These calculated values have been blurred a little, so none is exact.

In the approximate DFT-r2SCAN description of diffusion of interstitial manganese in orthorhombic Si2N2O (Cmc2_1, orthorhombic, neutral, unpaired electrons: 3) (remark: In HSE06 the form with 5 unpaired electrons is 0.12 eV lower, and its own barrier is 0.47 eV), the activation barrier for 3D migration (upper bound) is about 2.71 eV.
If approximate DFT-r2SCAN is used for diffusion of interstitial helium in trigonal SiO2 (P3_221, α-quartz, neutral), the resulting activation barrier for 3D migration (upper bound) is about 0.4 eV.
Approximate DFT-r2SCAN | Sn migration by the vacancy mechanism in NiSi (Pnma, orthorhombic, on Ni's site, paired with a vacancy of Ni) | activation barrier for 3D migration (upper bound) | about 2.95 eV
The predicted activation barrier for 3D migration (upper bound) for diffusion of interstitial helium in tetragonal InGaAs2 (P-4m2, ordered zinc-blende, neutral), using approximate DFT-r2SCAN, is 0.6 eV.
The table lists the approximate DFT-r2SCAN activation barrier for 3D migration (upper bound) for F migration by the vacancy mechanism in ZnO (P63mc, wurtzite, on O's site, paired with a vacancy of O, charge +1) as about 2.53 eV.
If approximate DFT-r2SCAN is used for vacancy-mediated hafnium diffusion on the gallium sublattice in monoclinic Ga2O3 (C2/m, β-phase, -2 charge state) (remark: r2SCAN's barrier changed by -0.35 eV from the smaller supercell to the larger, so it may not be converged in the cell's size), the resulting activation barrier for 3D migration (upper bound) is 3.80 eV.
For Ge migration by the interstitial mechanism in ZrO2 (P21/c, monoclinic, charge +4), the approximate DFT-r2SCAN activation barrier for 3D migration (upper bound) is about 2.74 eV.
